Surrogate-model predictions for possibly hypothetical materials (not calculations):

With ML-DFT-r2SCAN, we obtain for the (010) surface of GdRu2Al10 [Cmcm] a surface energy of 1.5 J/m^2. With ML-DFT-r2SCAN, we obtain for Mo2VRh3(01-15) surface [R-3m] a WF of 4.6 eV.